# Output of a DFT surrogate for known or invented materials

[ML-r2SCAN] trigonal Ca3Pd4In2Fe2 in P-3m1, no. 164: shear modulus = 23.2 GPa
[ML-RPBE] tetragonal BeCr6Fe2NiRh2 (100) in I4mm, no. 107: adsorption energy of CH3 by RPBE = 0.23 eV
[ML-r2SCAN+rVV10] amorphous 34.2Ta2O5–65.8SiO2 (mol%) (remark: a learned potential made the glass): formation energy = -2.99 eV/atom
[ML-r2SCAN with HSE06 band edges] monoclinic Sr6La2Ga4O15 in C2, no. 5, Cr_Ga defect (remark: further charges may be stable): transition level above valence band (+1/0) = 3.37 eV
[ML-r2SCAN+rVV10] rhombohedral Te2O in R3m, no. 160 (remark: without LO-TO splitting): top optical phonon = 419 cm⁻¹
[ML-DD-RSH-CAM] Hf3ZrZn4Cr8Se24 in P21/c, Se on Zn's site (remark: further charges may be stable): transition level above valence band (+1/0) = 0.27 eV
[ML-r2SCAN] YNi2As in Pnma, neutral Ni vacancy, Ni-rich: defect formation energy = 0.42 eV
[ML-r2SCAN] Y5Sn3 in I4/mcm, (101) surface: work function = 3.33 eV
[ML-r2SCAN+U] triclinic Ti4WO8 in P1, no. 1: hole mass = 6.3 m_e
[ML-HSE06] monoclinic Pb2Ni2ZrS5 in C2/m, no. 12: predicted band gap = 0.77 eV
[ML-RPBE] MgCu2Ge in Pnma, (013) surface: adsorption energy of N by RPBE = 0.58 eV
[ML-HSE06] amorphous Si0.82Al0.18O1.716N0.129 (remark: a learned potential made the glass): predicted gap with tail states = 5.43 eV